Output of a DFT surrogate for real and hypothetical materials (not first-principles results)

Task: estimate the ML-DFT (r2SCAN) result for EuCsSF [P4/nmm].
Answer: in-plane electron effective mass m*ab 0.47 m_0

Q: What does ML-DFT (r2SCAN) give for Ti2TaPt [Ama2]?
A: The lowest unscreened intraband plasma energy over electric-field directions is 2.99 eV.